Surrogate-model predictions

Compound & Method & Remark & Result \\
\hline
rhombohedral Ga$_{2}$O$_{3}$(01$\bar{1}$2) on a rhombohedral AgScO$_{2}$(0001) substrate & ML-r2SCAN+rVV10 & - & separation work 1.1 J/m² \\
Ir(001)–orthorhombic perovskite-type LaScO$_{3}$(100) interface & ML-r2SCAN+rVV10 & this method failed a lab check: a work of adhesion's change between two substrates & ideal work of separation (W$_{sep}$) 2.09 J/m² \\
monoclinic ZrSe$_{3}$(001) on a tetragonal SrZnF$_{4}$(001) substrate & ML-r2SCAN+rVV10 & - & separation work 0.26 J/m² \\
tetragonal Ba$_{2}$Nb$_{5}$O$_{9}$(001) on a tetragonal Mo$_{3}$B$_{2}$(201) substrate & ML-r2SCAN+rVV10 & - & separation work 1.72 J/m² \\
Pm-3n V3Sb(100) on Fddd TiGe2(111) & ML-r2SCAN+rVV10 & - & separation work 3.34 J/m² \\
orthorhombic IrSi(010) on a tetragonal ZrO$_{2}$(101) substrate & ML-r2SCAN+rVV10 & this method failed a lab check: work of separation & separation work 1.93 J/m² \\
P42/nmc Nb4O5(101) on I41/a SrWO4(101) & ML-r2SCAN+rVV10 & this method failed a lab check: work of separation & separation work 1.47 J/m² \\
cubic ZrIr$_{3}$(100) on an orthorhombic BaTiO$_{3}$(100) substrate & ML-r2SCAN+rVV10 & this method failed a lab check: work of separation & separation work 3.13 J/m² \\
cubic Fe(110) on a hexagonal K$_{3}$Sb(0001) substrate & ML-r2SCAN+rVV10 & this method failed a lab check: work of separation & separation work 0.63 J/m² \\
tetragonal HfH$_{2}$(101) on a cubic LaH$_{2}$(111) substrate & ML-r2SCAN+rVV10 & - & separation work 1.21 J/m² \\
tetragonal In(110) on a cubic V(100) substrate & ML-r2SCAN+rVV10 & - & separation work 2.98 J/m² \\
cubic Ca(111) on a tetragonal ScVO$_{4}$(100) substrate & ML-r2SCAN+rVV10 & this method failed a lab check: work of separation & separation work 2.06 J/m² \\
tetragonal NbAs(103) on a cubic Nb$_{3}$Ge(100) substrate & ML-r2SCAN+rVV10 & - & separation work 2.89 J/m² \\
Bi(0001)–rock salt-type TaC(001) interface & ML-r2SCAN+rVV10 & this method has passed no lab check, and failed one on pairs that react & ideal work of separation (W$_{sep}$) 0.77 J/m² \\
Fd-3m LaRh2(100) on Pnma InSbS3(001) & ML-r2SCAN+rVV10 & this method failed a lab check: work of separation & separation work 2.13 J/m² \\
monoclinic Cu$_{6}$Sn$_{5}$(100) on a cubic Nb$_{3}$Al$_{2}$C(110) substrate & ML-r2SCAN+rVV10 & - & separation work 2.9 J/m² \\
Cmcm AgCuS(110) on F-43m AlP(100) & ML-r2SCAN+rVV10 & - & separation work 1.82 J/m² \\
orthorhombic Nb$_{3}$B$_{4}$(001) on a cubic MgAg(100) substrate & ML-r2SCAN+rVV10 & - & separation work 3.49 J/m² \\
orthorhombic Ta$_{5}$B$_{6}$(010) on a rhombohedral AgScO$_{2}$(01$\bar{1}$2) substrate & ML-r2SCAN+rVV10 & this method failed a lab check: work of separation & separation work 2.26 J/m² \\
R-3m MgCN2(01-12) on Pnnm OsAs2(010) & ML-r2SCAN+rVV10 & - & separation work 0.39 J/m² \\
Pm-3n Mo3Ga(100) on Pnma Ru4Si3(001) & ML-r2SCAN+rVV10 & - & separation work 4.64 J/m² \\
cubic Li(110) on an orthorhombic Hf$_{3}$AlN(021) substrate & ML-r2SCAN+rVV10 & - & separation work 1.98 J/m² \\
CuZn(110) on TiSi2(001) (C54 structure) & ML-r2SCAN+rVV10 & this method has passed no lab check, and failed one on pairs that react & ideal work of separation (W$_{sep}$) 2.76 J/m² \\
I-4 Cu2ZnGeTe4(100) on F-43m CuI(100) & ML-r2SCAN+rVV10 & - & separation work 0.54 J/m² \\